Machine-learning estimates, not calculations

Fm-3m CaSe(100) on P-4m2 AlInAs2(100) [zincblende (110)] / ML-r2SCAN+rVV10 / work of separation 0.36 J/m²
film of hexagonal beryllium (0001) on tetragonal BaZrN2 (001) / ML-r2SCAN+rVV10 (remark: this method failed a lab check: work of separation) / work of separation 1.07 J/m²
film of orthorhombic calcium titanate (001) on orthorhombic calcium zirconate (100) / ML-r2SCAN+rVV10 / work of separation 2.88 J/m²
palladium (111) deposited on lithium aluminate (100) / ML-r2SCAN+rVV10 (remark: this method failed a lab check: a work of adhesion's change between two substrates) / work of separation 0.73 J/m²
film of cubic AuZn (111) on orthorhombic Nb2B3 (111) / ML-r2SCAN+rVV10 / work of separation 2.6 J/m²
film of tetragonal Hf2Ge (101) on cubic copper (111) / ML-r2SCAN+rVV10 / work of separation 3.18 J/m²
film of hexagonal yttrium fluorosulfide (0001) on cubic cesium lead fluoride (100) / ML-r2SCAN+rVV10 / work of separation 0.69 J/m²
film of rhombohedral Ti8C5 (01-12) on monoclinic titanium monoxide (20-1) / ML-r2SCAN+rVV10 / work of separation 2.22 J/m²
Fm-3m Rh(111) on Im-3m Mo(110) / ML-r2SCAN+rVV10 / work of separation 5.58 J/m²
film of cubic cesium (100) on monoclinic scandium disilicate (010) / ML-r2SCAN+rVV10 (remark: this method failed a lab check: work of separation) / work of separation 0.49 J/m²
film of tetragonal CuAu (001) on tetragonal magnesium antimonate (001) / ML-r2SCAN+rVV10 (remark: this method failed a lab check: work of separation) / work of separation 2.6 J/m²
Fm-3m PtIn2(110) on P4/mmm FePd(101) / ML-r2SCAN+rVV10 / work of separation 2.61 J/m²
film of tetragonal pentaniobium trisilicide (110) on cubic Ir3Ge7 (110) / ML-r2SCAN+rVV10 / work of separation 3.6 J/m²
film of hexagonal niobium nitride (10-12) on orthorhombic copper zinc silicon sulfide (010) / ML-r2SCAN+rVV10 (remark: this method failed a lab check: work of separation) / work of separation 2.02 J/m²
film of orthorhombic vanadium monoboride (010) on cubic dititanium carbide (110) / ML-r2SCAN+rVV10 / work of separation 4.99 J/m²
film of cubic germanium (100) on cubic boron phosphide (100) / ML-r2SCAN+rVV10 / work of separation 2.15 J/m²
film of tetragonal titanium aluminide (110) on orthorhombic copper diselenide (010) / ML-r2SCAN+rVV10 / work of separation 2.61 J/m²
film of tetragonal dihafnium silicide (001) on tetragonal actinium oxybromide (001) / ML-r2SCAN+rVV10 (remark: this method failed a lab check: work of separation) / work of separation 0.73 J/m²
film of orthorhombic Cu3Al (100) on hexagonal LaCu2 (10-10) / ML-r2SCAN+rVV10 / work of separation 2.73 J/m²
film of orthorhombic Cu3AsS4 (010) on rhombohedral thallium bismuth sulfide (0001) / ML-r2SCAN+rVV10 / work of separation 0.27 J/m²
film of hexagonal zirconium (0001) on cubic BaMoO3 (110) / ML-r2SCAN+rVV10 / work of separation 3.08 J/m²
antimony (0001) deposited on cadmium fluoride (110) / ML-r2SCAN+rVV10 (remark: this method failed a lab check: a work of adhesion's change between two substrates) / work of separation 0.54 J/m²
Pb(111) on PtSi(111) (MnP structure) / ML-r2SCAN+rVV10 (remark: this method has passed no lab check, and failed one on pairs that react) / work of separation 1.46 J/m²
film of cubic HoTl (110) on triclinic HZO (001) [baddeleyite (001)] / ML-r2SCAN+rVV10 (remark: this method failed a lab check: work of separation) / work of separation 1.86 J/m²
film of cubic TmMg (100) on tetragonal pentaniobium trisilicide (110) / ML-r2SCAN+rVV10 / work of separation 3.17 J/m²
Fm-3m LaMg3(110) on Fm-3m Pt(111) / ML-r2SCAN+rVV10 / work of separation 4.24 J/m²
Pnma Cr3C(010) on P-3m1 CaI2(0001) / ML-r2SCAN+rVV10 (remark: this method failed a lab check: work of separation) / work of separation 0.38 J/m²
film of rhombohedral nickel carbide (01-12) on hexagonal dysprosium (10-11) / ML-r2SCAN+rVV10 / work of separation 3.88 J/m²
film of tetragonal AgLaOS (001) on tetragonal Cu2ZnSiTe4 (110) / ML-r2SCAN+rVV10 / work of separation 1.12 J/m²
film of rhombohedral ferric oxide (0001) on rhombohedral bismuth telluride (0001) / ML-r2SCAN+rVV10 / work of separation 0.43 J/m²
I41/a SrWO4(112) on R-3m NaYS2(0001) / ML-r2SCAN+rVV10 / work of separation 0.46 J/m²
potassium (110) deposited on beryllium aluminate (100) / ML-r2SCAN+rVV10 (remark: this method failed a lab check: a work of adhesion's change between two substrates) / work of separation 1.03 J/m²